Machine-learning estimates, not calculations

surrogate HSE06 gives a Ta(Sr)-N(O) pair in antiferrodistortive strontium titanium oxide an E_b (isolated defects minus complex) for neutral defects of 2.19 eV.
estimated HSE06 predicts that a V(O)-Mg(Zr) pair in zircon-type ZrSiO4 has an E_b (isolated defects minus complex) for (Mg(Zr)-V(O))^{+2} from Mg(Zr)^{0} + V(O)^{+2} of 1.05 eV.
ML-estimated HSE06 gives As on Ge's site next to interstitial Cu in diamond-cubic Ge in Fd-3m (remark: shallow levels aren't counted) a (+2/0) defect level above the top of the valence band of 0.55 eV.
ML-predicted HSE06 predicts that B on Ge's site next to Si on Ge's site in zinc-blende SiGe in F-43m (an ordered alloy) has an E_b (isolated defects minus complex) for (B(Ge)-Si(Ge))^{-1} from B(Ge)^{-1} + Si(Ge)^{0} of -0.03 eV.
ML-predicted HSE06 predicts that a P(O)-Cl(N) pair in sinoite (disilicon dinitride oxide) has an E_b (isolated defects minus complex) for (Cl(N)-P(O))^{+1} from Cl(N)^{+2} + P(O)^{-1} of 1.81 eV.
estimated HSE06 gives Zn on B's site next to interstitial C in h-BN (remark: shallow levels aren't counted) a (+1/0) defect level above the top of the valence band of 2.01 eV.
surrogate HSE06 predicts that a Mn(i)-Ga(i) pair in gallium(III) nitride has an E_b (isolated defects minus complex) for neutral defects of 1.23 eV.
surrogate HSE06 gives a Ti(Zr)-As(O) pair in monoclinic zirconium oxide (remark: shallow levels aren't counted) a (+7/+5) defect level above the top of the valence band of 0.85 eV.